{"formula": "InAl2Sb3", "sg": "Cc, #9", "case": "point defect Mg_In", "xc": "ML-r2SCAN+rVV10 with HSE06 band edges", "remark": "further charges may be stable", "E(0/-1) - E_VBM [eV]": 0.0}
{"formula": "SrRh2Hf3", "sg": "Cmmm, #65", "xc": "ML-r2SCAN meta-GGA", "bulk modulus B0 [GPa]": 78}
{"formula": "largely disordered PdLa in contact with HfO2, with 2 O/nm² at the interface", "xc": "ML-r2SCAN meta-GGA", "remark": "a learned potential made the glass", "work per unit area to separate the interface without relaxation [J m-2]": 3.5}
{"formula": "Ta2Fe2MoW", "sg": "R-3m", "case": "Ta migration by the vacancy mechanism, path: the easiest", "xc": "ML-r2SCAN on a learned potential's paths", "migration barrier [eV]": 1.9}
{"formula": "NbSbMoF16", "sg": "P3, #143", "xc": "ML-HSE06 hybrid DFT", "estimated band gap [eV]": 5.6}
{"formula": "BaZnBi2", "sg": "I4/mmm, #139", "case": "(105) face", "xc": "ML-r2SCAN meta-GGA", "work function φ [eV]": 3.4}
{"formula": "Zn32Ta15AsO72", "sg": "P3, #143", "case": "point defect N_O", "xc": "ML-HSE06 hybrid DFT", "remark": "further charges may be stable", "E(0/-1) - E_VBM [eV]": 1.4}
{"formula": "crystalline Ti3SnC4 in contact with ZrO2, with 4.5 O/nm² at the interface", "xc": "ML-r2SCAN meta-GGA", "remark": "a learned potential made the glass; this method failed a lab check", "gate electrode EWF [eV]": 3.7}
{"formula": "Li8N2S", "sg": "I4_1md, #109", "case": "point defect Pr_Li", "xc": "ML-DD-RSH-CAM", "remark": "further charges may be stable; 4f levels left out", "E(+1/0) - E_VBM [eV]": 3.4}
{"formula": "LiIn2PSe2", "sg": "I-4m2, #119", "xc": "ML-HSE06 with spin-orbit coupling where it matters, over all directions", "effective mass of electrons [m_0]": 0.17}
{"formula": "Ta5Mo4Pt", "sg": "P4/mmm, #123", "xc": "ML-GGA-PBEsol", "ΔHf [eV atom⁻¹]": -0.3}
{"formula": "RbLiS", "sg": "P4/nmm", "case": "(001) surface", "xc": "ML-r2SCAN meta-GGA", "ionization energy [eV]": 2.4}
{"formula": "Ba8Sb5S", "sg": "I-4", "xc": "ML-r2SCAN meta-GGA", "αV/3 at room temperature [ppm/K]": 16}
{"formula": "HfSnGeO6", "sg": "Pna21", "xc": "ML-r2SCAN meta-GGA", "bulk modulus B0 [GPa]": 217}
{"formula": "Ba2Ca2MoWO10", "sg": "Pmmn, #59", "xc": "ML-r2SCANh", "remark": "without LO-TO splitting", "highest-frequency Γ mode without LO–TO splitting [1/cm]": 917}
{"formula": "BaAs2O6", "sg": "P-31m, #162", "xc": "ML-r2SCAN meta-GGA", "electronic dielectric constant": 3.3}
{"formula": "ZnHgO2", "sg": "I-42d, #122", "case": "(101) face", "xc": "ML-r2SCAN meta-GGA", "specific surface energy [J m-2]": 0.8}
{"formula": "Ni(001) on top of ilmenite-structured ZnTiO3(0001)", "xc": "ML-r2SCAN+rVV10 with HSE06 band edges", "electron barrier height [eV]": 1.8}
{"formula": "PaHCl6", "sg": "P-1, #2", "xc": "ML-r2SCAN+rVV10", "bulk modulus B0 [GPa]": 12}
{"formula": "LaCuO2(01-12) on top of K2PtCl4(001)", "xc": "ML-r2SCAN+rVV10", "remark": "this method failed a lab check", "work of interfacial separation [J m-2]": 0.3}
{"formula": "non-crystalline Zr43C46H11 (2.616 g/cc)", "xc": "ML-r2SCAN+rVV10", "remark": "a learned potential made the glass", "E [GPa]": 212}
{"formula": "TaIr in contact with Al2O3", "xc": "ML-r2SCAN meta-GGA", "remark": "a learned potential made the glass", "work per unit area to separate the interface without relaxation [J m-2]": 2.8}
{"formula": "Y2Bi4Te3O6", "sg": "P-1, #2", "xc": "ML-r2SCAN meta-GGA", "ε∞ (r2SCAN)": 11}
{"formula": "Cs2PtCl6(100) on top of Ag(111)", "xc": "ML-r2SCAN+rVV10", "remark": "this method failed a lab check", "work of interfacial separation [J m-2]": 0.3}